Formula	Space group	Theory	Remark	Result
amorphous In0.66Sn0.22Zn0.12O1.55	-	ML-r²SCAN+rVV10	a learned potential made the glass	formation energy -1.75 eV/atom
SrSeO4	P21/c	ML-HSE	-	electronic permittivity 2.78
GdLu2Bi3Br6O6	P4mm	ML-r²SCAN	-	electron effective mass 0.33 electron masses
amorphous Ta2O5-SiO2-PbO (41.8 mol% Ta2O5 and 11.3 mol% PbO, balance SiO2)	-	ML-r²SCAN+rVV10	a learned potential made the glass	density 5.89 g/cm³
Zr3GeO8	I-42m	ML-HSE	-	electronic permittivity 4.47
(10-11)-oriented CsMoReO7 surface	P3m1	ML-r²SCAN+U+rVV10	-	ionization energy 7.37 eV
cuprite Cu2O(111) grown on orthorhombic MgB7(011)	-	ML-r²SCAN+rVV10 with HSE06 band edges	-	valence offset (film less substrate) -0.23 eV
R-3m GeSb2Te4(0001) on Pnma LaBO3(100)	-	ML-r²SCAN+rVV10 with HSE06 band edges	-	valence offset (film less substrate) 2.52 eV
(110)-oriented Si2Be3 surface	Cmcm	ML-r²SCAN	-	surface energy 0.94 J/m²
amorphous Ge0.2Si0.1S0.7	-	ML-r²SCAN+D3	a learned potential made the glass	formation energy -0.35 eV/atom
Rb8Pu2Ti3Si3O16	R-3m	ML-r²SCAN	-	predicted band gap 0.39 eV
Ba(110) on HfC(110) (rock salt structure)	-	ML-r²SCAN+rVV10	this method failed a lab check	work of separation 2.50 J/m²